The numbers that follow are not calculations or measurements: all are machine-learned estimates of what the specified method would give. Some random noise has been added.

Checked the ML-estimated DFT-r2SCAN work of adhesion (energy per area to part the interface into relaxed surfaces, leaving the impurity where the energy is lower) for K (110) bonded to C-ended W2C (110) with H at a dose of 2.5e14 cm^-2 in between (remark: not checked against measurements) and got about 1.45 J/m2.
ML-estimated DFT-r2SCAN work of separation after relaxation for the Cu (111)/LaScO3 (100) boundary decorated with a sheet density of 5.8e14 H atoms per cm² (remark: not checked against measurements): 0.9 J/m2.
When Ir (111) bonded to quartz-structured GeO2 (0001) with 1/3 ML of Cr in between (remark: this method failed a lab check: a work of adhesion's change between two substrates) is treated with ML-estimated r2SCAN+rVV10, the relaxed work of separation (impurity left on the energetically preferred surface) is 1.0 J/m2.
The relaxed work of adhesion obtained with ML-estimated DFT-r2SCAN for the Sb (0001)/La2O3 (0001) interface with 4.2 atoms of Cl per square nanometre (remark: not checked against measurements) is 0.56 J/m2.
Estimated work of separation (relaxed, with the impurity staying on whichever surface gives the lower energy) for Sn (100)/MoN (0001) with C at an areal density of 4.4 nm^-2 between film and substrate (remark: this method has passed no lab check, and failed one on pairs that react) (ML-estimated r2SCAN+rVV10): 1.46 J/m2.
Within the ML-estimated r2SCAN+rVV10 approximation, the relaxed separation energy per unit area for Al (111)/MgF2 (110) with 8.8 atoms of N per square nanometre between film and substrate (remark: this method failed a lab check: a work of adhesion's change between two substrates) takes the value about 0.9 J/m2.
Our ML-estimated DFT-r2SCAN estimate of the interfacial work of separation (both surfaces relaxed, impurity retained by the one that binds it more strongly) for Hf-ended HfB2 (0001) covered first with Cl at a coverage of 0.44 ML and then with Ag (111) (remark: not checked against measurements) is 0.2 J/m2.
The ML-estimated r2SCAN+rVV10 number for the work of separation after relaxation of AgMg (110)/Si-ended Ti3SiC2 (0001) with 5.6e14 S atoms per square centimetre between film and substrate (remark: this method has passed no lab check, and failed one on pairs that react) is 0.98 J/m2.
In this work, the relaxed separation work for MoO3 (100) coated with Ru (0001), with Cl at 0.89 monolayer coverage at the boundary (remark: not checked against measurements) at the ML-estimated DFT-r2SCAN level is about 0.1 J/m2.
In the ML-estimated DFT-r2SCAN description of the CuAu (101)/WSi2 (101) boundary decorated with 9.3e14 atoms/cm² of H (remark: not checked against measurements), the relaxed separation work (lower of the values for leaving the impurity on the film or on the substrate) is 1.33 J/m2.
Evaluating the relaxed interfacial work of separation for Ru (0001) in contact with BiOCl (001) across an interface containing 7.9e14 atoms/cm² of C (remark: not checked against measurements) with ML-estimated DFT-r2SCAN gives 0.0 J/m2.
Estimated impurity-modified work of separation for the Cu (001)/B-ended TiB2 (0001) interface after the addition of H at an areal density of 8.8 nm^-2 (remark: not checked against measurements) (ML-estimated DFT-r2SCAN): 1.7 J/m2.
Note on a layer of Li (110) on a substrate of Mo2C (111) with C at 9.2 atoms per nm² sandwiched between them (remark: this method has passed no lab check, and failed one on pairs that react): film-substrate work of separation (including relaxation, with the impurity remaining on the surface where it is more stable) with ML-estimated r2SCAN+rVV10 is 2.3 J/m2.
Note on an interface holding 8.0 atoms of Mg per square nanometre between NiAl (110) and ReB2 (11-20) (remark: not checked against measurements): relaxed work of adhesion with ML-estimated DFT-r2SCAN is 1.6 J/m2.
As for Ba (110) bonded to VC (110) with F at a coverage of 1.50 ML in between (remark: not checked against measurements), the relaxed work of separation with ML-estimated DFT-r2SCAN comes out at 1.7 J/m2.
[ML-estimated r2SCAN+rVV10] The work of separation (relaxed, with the impurity staying on whichever surface gives the lower energy) for Au (111)/HfN (110) with O at 3.5 atoms per nm² between film and substrate (remark: this method has passed no lab check, and failed one on pairs that react) is about 1.43 J/m2.
For an interface holding Cl impurities at 1.2e15 cm⁻² between Pd (001) and Sr-ended SrHfO3 (101) (remark: this method failed a lab check: a work of adhesion's change between two substrates), the ML-estimated r2SCAN+rVV10 relaxed film-substrate work of separation is about 1.4 J/m2.
ML-estimated r2SCAN+rVV10 | Os (0001) on CaF2 (111) with 0.38 ML of N trapped beneath the film (remark: this method failed a lab check: a work of adhesion's change between two substrates) | relaxed separation work | 0.5 J/m2
